README: all listed values are machine-learned estimates of what the stated method would give and should not be cited as calculations or measurements. Some random noise has been added.

The table lists the estimated HSE06 binding energy (isolated defects minus complex) for neutral defects for the Pd<sub>Si</sub>-F<sub>i</sub> associate in zincblende SiGe (F-43m, alloy with ordered site occupancy) as 1.0 eV.
We report the estimated HSE06 complex binding energy for neutral defects (energy cost of separating the pair) for a C–W defect pair (CGe–WGe) in zinc-blende Si0.5Ge0.5 (ordered arrangement of the alloy atoms) as 0.3 eV.
Estimated r2SCAN | tellurium at a site normally held by Si at the interface between IrSn<sub>2</sub> and Si (110) (remark: an idealized interface) | interfacial segregation energy (energy at the preferred interface site, taking the semiconductor interior as zero) | -1.82 eV
Within the estimated HSE06 approximation, the binding energy (neutral pair from neutral constituents, isolated defects minus complex) for the N(O)–B(Y) center in cubic Y₂O₃ takes the value 1.0 eV.
Here the pair binding energy for neutral pair from neutral constituents (energy cost of separating the pair) for the Ag-Mg pair (Ag(Si)–Mg(Ge)) in zinc-blende SiGe (F-43m, ordered alloy) is given by estimated HSE06 as 1.5 eV.
With the estimated r2SCAN functional, the dopant segregation energy for ruthenium at an interstitial site at an interface site in the V<sub>3</sub>Ge/Si (110) stack (remark: an idealized interface) works out to -2.8 eV.
